Machine-learning estimates, not calculations

* La2TiO5(100) [Pnma] with a Cu2HgSiTe4(103) [I-42m] overlayer: estimated r²SCAN+rVV10 work of separation 0.87 J m⁻²
* Fm-3m CoSi2(111) on Pm-3m CuAu3(111): estimated r²SCAN+rVV10 work of separation 2.45 J m⁻²
* MoN(11-20) [P63mc] with a Pa(110) [I4/mmm] overlayer: estimated r²SCAN+rVV10 work of separation 4.88 J m⁻²
* Mo5Si3(110) [I4/mcm] with a TiSi2(010) [Cmcm] overlayer: estimated r²SCAN+rVV10 work of separation 4.01 J m⁻²
* P63mc AlN(11-20) on Fm-3m Rb2S(111): estimated r²SCAN+rVV10 work of separation 0.28 J m⁻²
* Im-3m Nb(100) on I4/mcm Ba3SiO5(001): estimated r²SCAN+rVV10 (remark: this method failed a lab check: work of separation) work of separation 1.42 J m⁻²
* K2Te(110) [Fm-3m] with a Pt(100) [Fm-3m] overlayer: estimated r²SCAN+rVV10 (remark: this method failed a lab check: work of separation) work of separation 1.5 J m⁻²
* Al(111) on top of Ta3N5(110): estimated r²SCAN+rVV10 (remark: this method failed its lab check) work of separation 1.3 J m⁻²
* AlF3(01-12) [R-3c] with a NiGe(001) [Pnma] overlayer: estimated r²SCAN+rVV10 (remark: this method failed a lab check: work of separation) work of separation 0.36 J m⁻²
* Pd(100) [Fm-3m] with a RuAl(110) [Pm-3m] overlayer: estimated r²SCAN+rVV10 work of separation 4.21 J m⁻²
* SrMg(111) [Pm-3m] with a TaN(100) [Fm-3m] overlayer: estimated r²SCAN+rVV10 work of separation 1.82 J m⁻²
* TiSe2(0001) [P-3m1] with an Al(111) [Fm-3m] overlayer: estimated r²SCAN+rVV10 work of separation 0.78 J m⁻²
* IrGe4(10-10) [P3121] with a SrSn(001) [Cmcm] overlayer: estimated r²SCAN+rVV10 work of separation 1.52 J m⁻²
* SiO2(100) [I-42d] with a RhSi(100) [P213] overlayer: estimated r²SCAN+rVV10 (remark: this method failed a lab check: work of separation) work of separation 1.98 J m⁻²
* Ta4AlC3(0001) [P63/mmc] with a Zr5Si3(10-11) [P63/mcm] overlayer: estimated r²SCAN+rVV10 work of separation 3.68 J m⁻²
* AlGaAs2(100) [P-4m2] [zincblende (110)] with a TaS2(0001) [P63/mmc] overlayer: estimated r²SCAN+rVV10 (remark: this method failed a lab check: work of separation) work of separation 0.44 J m⁻²
* Na(110) on top of B-terminated Ta2B(001): estimated r²SCAN+rVV10 (remark: this method has passed no lab check, and failed one on pairs that react) work of separation 1.49 J m⁻²
* P212121 Ag2SiO3(011) on F-43m ScPdSb(110): estimated r²SCAN+rVV10 work of separation 2.31 J m⁻²
* I4/mcm Nb5Ge3(110) on P6222 NbGe2(10-11): estimated r²SCAN+rVV10 work of separation 3.4 J m⁻²
* C(0001) [P63/mmc] with a VRh3(110) [Pm-3m] overlayer: estimated r²SCAN+rVV10 work of separation 1.17 J m⁻²
* ZrB12(110) [Fm-3m] with a Ni(110) [Fm-3m] overlayer: estimated r²SCAN+rVV10 work of separation 4.7 J m⁻²
* ZrO2(11-1) [P21/c] with a NbAs2(20-1) [C2/m] overlayer: estimated r²SCAN+rVV10 (remark: this method failed a lab check: work of separation) work of separation 0.91 J m⁻²
* R3m NiS(02-21) on P312 SrGeTeO6(11-22): estimated r²SCAN+rVV10 (remark: this method failed a lab check: work of separation) work of separation 0.68 J m⁻²
* MgSe2(100) [Pa-3] with a Cu(100) [Fm-3m] overlayer: estimated r²SCAN+rVV10 (remark: this method failed a lab check: work of separation) work of separation 1.34 J m⁻²